# Machine-learning estimates (not calculations)

The (110) surface of Lu2ZrO5 in Cmcm (from the bulk band edges) was studied in ML-HSE, where its ionization potential (IP) equals 6.9 eV. the tungsten tetrachloride (001) surface in P-1 (from the bulk band edges) was studied in ML-r2SCAN+U, where its ionization potential (IP) equals 6.6 eV.